Surrogate-model predictions

Compound & Method & Remark & W$_{sep}$ [J m⁻²] \\
\hline
Immm V3B4(110) on Im-3m Cr(110) & ML-r2SCAN+rVV10 & - & 4.4 \\
Pmc21 ScAlN2(100) [wurtzite (11-20)] on R-3m TlSbTe2(11-20) & ML-r2SCAN+rVV10 & - & 0.8 \\
D03 triiron aluminide (110) on top of bcc molybdenum(100) & ML-r2SCAN+rVV10 & - & 4.4 \\
α-Pt$_{2}$Si(101) on top of fcc silver(110) & ML-r2SCAN+rVV10 & - & 2.1 \\
orthorhombic ditungsten carbide (101) on top of cubic Mo$_{3}$Ge(111) & ML-r2SCAN+rVV10 & - & 5.2 \\
orthorhombic gadolinium aluminate (100) on top of rhombohedral rhodium trifluoride (01-12) & ML-r2SCAN+rVV10 & - & 2.4 \\
Pm-3m LuMg(111) on F-43m CdSe(111)A & ML-r2SCAN+rVV10 & this method failed a lab check: work of separation & 2.3 \\
I-42d AgInS2(110) on Fm-3m PbTe(110) & ML-r2SCAN+rVV10 & - & 0.5 \\
trigonal tantalum hemicarbide (01-11) on top of tetragonal cadmium tin arsenide (110) & ML-r2SCAN+rVV10 & this method failed a lab check: work of separation & 2 \\
tetragonal niobium phosphide (001) on top of monoclinic Ni$_{3}$Sn$_{4}$(100) & ML-r2SCAN+rVV10 & - & 3.9 \\
orthorhombic RbO(011) on top of tetragonal barium tritelluride (101) & ML-r2SCAN+rVV10 & - & 0.3 \\
I4/mmm Pt2Si(101) on P63/mmc Ti3AlC2(0001) & ML-r2SCAN+rVV10 & - & 4.4 \\
cubic cesium hexafluorogermanate (111) on top of trigonal magnesium iodide (0001) & ML-r2SCAN+rVV10 & - & 0.2 \\
cubic ScPt(111) on top of tetragonal digallium pentatelluride (100) & ML-r2SCAN+rVV10 & this method failed a lab check: work of separation & 2.1 \\
cubic ZrIr$_{3}$(100) on top of CsCl-type thallium chloride (110) & ML-r2SCAN+rVV10 & this method failed a lab check: work of separation & 1.3 \\
orthorhombic Pd$_{7}$Se$_{4}$(110) on top of orthorhombic chromium monoboride (111) & ML-r2SCAN+rVV10 & - & 2.5 \\